Surrogate-model predictions

monoclinic HfO2 [P21/c], hafnium vacancy beside lithium in place of one hafnium atom | ML-predicted HSE06 (remark: shallow levels aren't counted) | -4/-5 transition level relative to the CBM (downward) 3.13 eV
monoclinic ZrO2, substitutional Ga on the Zr site next to one Li atom in place of a host Zr atom | surrogate HSE06 (remark: shallow levels aren't counted) | -1/-2 level below the conduction band minimum 3.88 eV
wurtzite ZnO, C on O's site next to Fe on Zn's site | ML-predicted HSE06 (remark: shallow levels aren't counted) | charge transition level (+2/+1) below the conduction band minimum 1.84 eV
α-quartz SiO2, C on the O site paired with Li at a Si site | surrogate HSE06 (remark: shallow levels aren't counted) | depth of the -1/-3 level below the CBM 1.48 eV
wurtzite AlN [P63mc], Sb on the Al site beside In in place of one Al atom | ML-HSE06 (remark: shallow levels aren't counted) | charge transition level (0/-1) below the conduction band minimum 0.27 eV
zinc-blende SiGe, nearest-neighbor pair of Sn in place of one Ge atom and Au on the Ge site, an ordered alloy | estimated HSE06 (remark: shallow levels aren't counted) | -1/-2 transition level relative to the CBM (downward) 0.1 eV
zinc-blende InP [F-43m], niobium at an indium site next to phosphorus substituting for indium | ML-predicted HSE06 (remark: shallow levels aren't counted) | +2/+1 level below the conduction band minimum 0.41 eV
cubic Y2O3 [Ia-3], Fe on Y's site next to interstitial H | ML-estimated HSE06 (remark: shallow levels aren't counted) | transition level below conduction band (0/-2) 1.67 eV